# A fitted model's guesses for real and hypothetical materials

[ML-HSE06] rhombohedral Cd4TeSe3 [R3m, rhombohedral], Hf_Te center (remark: further charges may be stable): E(+/0) - E_VBM = 0.7 eV
[ML-HSE06] orthorhombic Ho2TiO5 [Cmcm, orthorhombic], Sm_Ho center (remark: further charges may be stable; 4f levels left out): E(+/0) - E_VBM = 0.7 eV
[ML-r²SCAN with HSE06 band edges] monoclinic Ca11Al14O32 [C2, monoclinic], N_O center (remark: further charges may be stable): E(+/0) - E_VBM = 0.7 eV
[ML-r²SCAN+rVV10 with HSE06 band edges] monoclinic Li4CoFeS4 [Pm, monoclinic], Ga_Fe center (remark: further charges may be stable): E(+/0) - E_VBM = 0.6 eV
[ML-r²SCAN with HSE06 band edges] tetragonal Zn2SnGeAs4 [I-4, tetragonal], V_Sn center (remark: further charges may be stable): E(+/0) - E_VBM = 0.3 eV
[ML-r²SCAN with HSE06 band edges] tetragonal PtSnO4 [I4/m, tetragonal], Br_O center (remark: further charges may be stable): E(+/0) - E_VBM = 2.2 eV
[ML-HSE06] triclinic Li4WO5 [P-1, triclinic], H_i center (remark: further charges may be stable): E(+/0) - E_VBM = 4.0 eV
[ML-r²SCAN with HSE06 band edges] cubic Ga3AlN4 [P-43m, cubic], V_N center (remark: further charges may be stable): E(+/0) - E_VBM = 3.3 eV